{"compound": "rhombohedral LiSr3RuO6", "space_group": "R-3c", "method": "ML-HSE06 hybrid DFT", "electronic polarisability [Å³ per formula unit]": 18.3}
{"compound": "orthorhombic Tl2HgPdCl6", "space_group": "Immm", "method": "ML-HSE06 hybrid DFT", "electronic polarisability [Å³ per formula unit]": 34.0}
{"compound": "RbBa(NH2)3", "space_group": "C2/c", "method": "ML-HSE06 hybrid DFT", "electronic polarisability [Å³ per formula unit]": 12.5}
{"compound": "monoclinic Sn3V2S8", "space_group": "C2", "method": "ML-r2SCAN meta-GGA", "electronic polarisability [Å³ per formula unit]": 54.6}
{"compound": "orthorhombic Ra2P2O7", "space_group": "Pnma", "method": "ML-HSE06 hybrid DFT", "electronic polarisability [Å³ per formula unit]": 15.4}
{"compound": "trigonal La14Ti12O45", "space_group": "P312", "method": "ML-HSE06 hybrid DFT", "electronic polarisability [Å³ per formula unit]": 82}
{"compound": "rhombohedral Sr12Te4Se3S2O3", "space_group": "R3", "method": "ML-r2SCAN and r2SCAN+rVV10", "electronic polarisability [Å³ per formula unit]": 76}
{"compound": "Rb2O", "space_group": "Pn-3m", "method": "ML-HSE06 hybrid DFT", "electronic polarisability [Å³ per formula unit]": 7.0}
{"compound": "monoclinic CuH10C10P2O2Ir", "space_group": "C2", "method": "ML-r2SCAN and r2SCAN+rVV10", "electronic polarisability [Å³ per formula unit]": 30.4}
{"compound": "monoclinic MgW2O7", "space_group": "P21", "method": "ML-HSE06 hybrid DFT", "electronic polarisability [Å³ per formula unit]": 15.1}
{"compound": "rhombohedral Rb2Zr(IO3)6", "space_group": "R-3", "method": "ML-HSE06 hybrid DFT", "electronic polarisability [Å³ per formula unit]": 49.9}
{"compound": "orthorhombic CTiO2(SeO3)2", "space_group": "Cmce", "method": "ML-HSE06 hybrid DFT", "electronic polarisability [Å³ per formula unit]": 18.5}
{"compound": "tetragonal Cs2Ba(NO3)2Br2", "space_group": "I41/amd", "method": "ML-HSE06 hybrid DFT", "electronic polarisability [Å³ per formula unit]": 23.0}
{"compound": "K3Li3YbP3O12", "space_group": "P-3m1", "method": "ML-HSE06 hybrid DFT", "electronic polarisability [Å³ per formula unit]": 22.3}
{"compound": "tetragonal Li2Tb2Ti3O10", "space_group": "I4/mmm", "method": "ML-r2SCAN meta-GGA", "electronic polarisability [Å³ per formula unit]": 25.1}
{"compound": "orthorhombic BaSiAs2", "space_group": "Cmce", "method": "ML-r2SCAN meta-GGA", "electronic polarisability [Å³ per formula unit]": 19.0}
{"compound": "tetragonal Li2Ca2Mo2RuO9", "space_group": "P-4", "method": "ML-r2SCAN+U and HSE06", "electronic polarisability [Å³ per formula unit]": 26.5}
{"compound": "monoclinic Zn2Ta2O7", "space_group": "P21", "method": "ML-r2SCAN meta-GGA", "electronic polarisability [Å³ per formula unit]": 16.6}
{"compound": "monoclinic CsInTe2", "space_group": "C2/c", "method": "ML-HSE06 hybrid DFT", "electronic polarisability [Å³ per formula unit]": 24.8}
{"compound": "monoclinic Sr2EuSbO6", "space_group": "P21/c", "method": "ML-r2SCAN meta-GGA", "electronic polarisability [Å³ per formula unit]": 16.9}
{"compound": "trigonal BaAg3GeF9", "space_group": "P-3m1", "method": "ML-HSE06 hybrid DFT", "electronic polarisability [Å³ per formula unit]": 16.9}
{"compound": "Si3GeS8", "space_group": "P42/nmc", "method": "ML-r2SCAN and r2SCAN+rVV10", "electronic polarisability [Å³ per formula unit]": 37.1}
{"compound": "tetragonal Cr4In3Fe3Bi2O18", "space_group": "P4mm", "method": "ML-r2SCAN and HSE06", "electronic polarisability [Å³ per formula unit]": 46.6}
{"compound": "orthorhombic Y2FeSbO7", "space_group": "Imma", "method": "ML-r2SCAN+U and HSE06", "electronic polarisability [Å³ per formula unit]": 16.4}
{"compound": "monoclinic CsNa2(OH)3", "space_group": "P21/m", "method": "ML-HSE06 hybrid DFT", "electronic polarisability [Å³ per formula unit]": 8.9}
{"compound": "SnTaO4", "space_group": "Cm", "method": "ML-r2SCAN meta-GGA", "electronic polarisability [Å³ per formula unit]": 11.2}
{"compound": "TmZn3P3", "space_group": "P63/mmc", "method": "ML-HSE06 hybrid DFT", "electronic polarisability [Å³ per formula unit]": 24.2}
{"compound": "trigonal La2Hf3GaRuO10", "space_group": "P3m1", "method": "ML-PBEsol+U", "electronic polarisability [Å³ per formula unit]": 33.8}
{"compound": "triclinic Li4GeO4", "space_group": "P-1", "method": "ML-HSE06 hybrid DFT", "electronic polarisability [Å³ per formula unit]": 7.4}
{"compound": "ilmenite CoTiO3", "method": "ML-HSE06 hybrid DFT", "electronic polarisability [Å³ per formula unit]": 7.0}
{"compound": "cubic MoCoTe", "space_group": "F-43m", "method": "ML-HSE06 hybrid DFT", "electronic polarisability [Å³ per formula unit]": 12.4}